Ta5B6 on BeTe(001) / ML-r²SCAN with HSE06 band edges (remark: this method failed a lab check) / electron barrier height 1.98 eV
C11H15FN2O5 (C2) / ML-r²SCAN+rVV10 / effective mass of electrons 8.1 m0
Au2 Ge1 Mg1 S4(001) surface (P-42c) / ML-r²SCAN / ionization potential 6.06 eV
Al2 Mg1 O8 Si2 (R-3c) / ML-r²SCAN (remark: without LO-TO splitting) / maximum zone-center phonon frequency (no LO-TO splitting) 1128 cm⁻¹